Approximate values from a learned model for known or invented materials (not simulated directly):

ML-DFT-r2SCAN run on Bi2 F1 O5 Ta1 (No. 29) finished: largest shear d = 34 pC/N
ML-r²SCAN+rVV10 and r²SCAN run on Ba2ScInSe5 (Cmc21) finished: largest shear d = 8.5 pC/N
ML-DFT-r2SCAN run on As2 La1 O8 Y1 (No. 119) finished: largest shear d = 3.5 pC/N
ML-DFT-r2SCAN run on ZnBe13S15 (Cm) finished: largest shear d = 2.60 pC/N
ML-r²SCAN+rVV10 and r²SCAN run on Be1 Ge1 Sb2 (No. 122) finished: largest shear d = 1.97 pC/N
ML-DFT-r2SCAN run on Au2 Ba1 F8 (No. 97) finished: largest shear d = 1.59 pC/N
ML-DFT-r2SCAN run on Cr1 O4 Se2 Sr4 (No. 38) finished: largest shear d = 12.4 pC/N
ML-r²SCAN+rVV10 and r²SCAN run on Ag1 Ga1 Te4 Zn2 (No. 121) finished: largest shear d = 1.65 pC/N
ML-DFT-r2SCAN run on La3Ge6N11 (P4bm) finished: largest shear d = 7.3 pC/N
ML-r²SCAN+U and HSE06 run on CaNdCoTiO6 (Pc) finished: largest shear d = 4.1 pC/N
ML-DFT-r2SCAN run on Al1 Ge1 Na1 Se4 (No. 82) finished: largest shear d = 34 pC/N
ML-r²SCAN+U and HSE06 run on CaLaCoTiO6 (Pc) finished: largest shear d = 4.1 pC/N
ML-PBEsol+U run on Cs6 O14 Ru3 (No. 143) finished: largest shear d = 18.4 pC/N
ML-DFT-r2SCAN run on Ag2 Hg1 S2 Se2 Si1 (No. 42) finished: largest shear d = 27.1 pC/N
ML-r²SCAN+U and HSE06 run on BaLaMnSnO6 (P1) finished: largest shear d = 4.3 pC/N
ML-DFT-r2SCAN run on BaCaAl2F10 (I41md) finished: largest shear d = 7.4 pC/N
ML-DFT-r2SCAN run on Al3 As5 Cu1 In1 (No. 35) finished: largest shear d = 2.50 pC/N
ML-DFT-r2SCAN run on Ag1 As1 O4 Zn1 (No. 82) finished: largest shear d = 31.9 pC/N
ML-DFT-r2SCAN run on Ag2 S4 Ti1 Zn1 (No. 82) finished: largest shear d = 17.4 pC/N
ML-DFT-r2SCAN run on BaSrMgWO6 (F-43m) finished: largest shear d = 4.6 pC/N
ML-r²SCAN+rVV10 and r²SCAN run on MgCl2 (I-42d) finished: largest shear d = 21.5 pC/N
ML-DFT-r2SCAN run on Ag1 Al1 Ge1 O4 (No. 82) finished: largest shear d = 11.7 pC/N
ML-r²SCAN+rVV10 and r²SCAN run on As2 Ca1 Sr1 Zn1 (No. 36) finished: largest shear d = 41 pC/N
ML-r²SCAN+rVV10 and r²SCAN run on Al2 Cd1 Ge1 P4 (No. 121) finished: largest shear d = 1.06 pC/N